Estimated by a model fitted to DFT

With estimated r2SCAN+rVV10, we obtain for a MgPdF6(11-20)/BeO(10-10) stack an ideal work of separation (W_sep) of 0.6 J m⁻².

With estimated r2SCAN+rVV10, we obtain for an InSe(0001) [P63/mmc]/Na2S(111) stack an ideal work of separation (W_sep) of 0.2 J m⁻².

Calculations on a NiSi(001)/BaS3(100) stack with estimated r2SCAN+rVV10 (remark: this method failed a lab check: work of separation) yield an ideal work of separation (W_sep) of 1.2 J m⁻².

Calculations on a Hf2Ge(112)/LuIr2(111) stack with estimated r2SCAN+rVV10 yield an ideal work of separation (W_sep) of 5.2 J m⁻².

Calculations on a hexagonal NbN(10-10)/BeSe(100) stack with estimated r2SCAN+rVV10 (remark: this method failed a lab check: work of separation) yield an ideal work of separation (W_sep) of 0.9 J m⁻².

With estimated r2SCAN+rVV10, we obtain for the ruthenium diboride-type RuB2(210)/Be(0001) interface (remark: this method has passed no lab check, and failed one on pairs that react) a separation work of 3.4 J m⁻².

Calculations on a Zr5Si3(10-11)/Pt3Si(10-1) stack with estimated r2SCAN+rVV10 yield an ideal work of separation (W_sep) of 4.3 J m⁻².

Calculations on a TaIr3(110)/LaTaO4(001) stack with estimated r2SCAN+rVV10 (remark: this method failed a lab check: work of separation) yield an ideal work of separation (W_sep) of 2.2 J m⁻².

With estimated r2SCAN+rVV10, we obtain for a Li(110)/VTc(110) stack an ideal work of separation (W_sep) of 2.3 J m⁻².

Calculations on a V6Si5(110)/HfW2(111) stack with estimated r2SCAN+rVV10 yield an ideal work of separation (W_sep) of 5.2 J m⁻².

With estimated r2SCAN+rVV10, we obtain for Fm-3m Ag(100) on Pnma ZrGe(001) an ideal work of separation (W_sep) of 1.8 J m⁻².

Calculations on a Ti3SiC2(0001)/IrO2(110) stack with estimated r2SCAN+rVV10 yield an ideal work of separation (W_sep) of 5.7 J m⁻².

Calculations on a Nb5Ge3(110)/trigonal SiO2(01-11) stack with estimated r2SCAN+rVV10 (remark: this method failed a lab check: work of separation) yield an ideal work of separation (W_sep) of 2.5 J m⁻².

With estimated r2SCAN+rVV10, we obtain for an AlTi4N3(0001)/MgO2H2(0001) stack (remark: this method failed a lab check: work of separation) an ideal work of separation (W_sep) of 0.7 J m⁻².

With estimated r2SCAN+rVV10, we obtain for a Li2Te(110)/Cu2CdSnTe4(101) stack an ideal work of separation (W_sep) of 0.6 J m⁻².

With estimated r2SCAN+rVV10, we obtain for a Pd2Si(0001)/CdCl2(0001) stack (remark: this method failed a lab check: work of separation) an ideal work of separation (W_sep) of 0.5 J m⁻².

With estimated r2SCAN+rVV10, we obtain for a Ba2Nb5O9(001)/ZnIn2Te4(100) stack (remark: this method failed a lab check: work of separation) an ideal work of separation (W_sep) of 0.9 J m⁻².

Calculations on a GeS(100)/KCuO2(010) stack with estimated r2SCAN+rVV10 yield an ideal work of separation (W_sep) of 0.2 J m⁻².

With estimated r2SCAN+rVV10, we obtain for R-3m RbTbSe2(0001) on I-42m Cu2HgSiTe4(110) an ideal work of separation (W_sep) of 0.3 J m⁻².

Calculations on a Sc5Ge3(0001)/V2AlC(0001) stack with estimated r2SCAN+rVV10 yield an ideal work of separation (W_sep) of 3.9 J m⁻².

With estimated r2SCAN+rVV10, we obtain for a Rh(100)/KLaTe2(11-20) stack (remark: this method failed a lab check: work of separation) an ideal work of separation (W_sep) of 2 J m⁻².

With estimated r2SCAN+rVV10, we obtain for a CuAl2(101)/Ti5Al2C3(0001) stack an ideal work of separation (W_sep) of 3.6 J m⁻².

Calculations on Be(0001) on LaOBr(001) (matlockite structure) with estimated r2SCAN+rVV10 (remark: this method failed a lab check: a work of adhesion's change between two substrates) yield a separation work of 0.2 J m⁻².

With estimated r2SCAN+rVV10, we obtain for a HfB2(0001)/Nb2O5(100) stack (remark: this method failed a lab check: work of separation) an ideal work of separation (W_sep) of 3.5 J m⁻².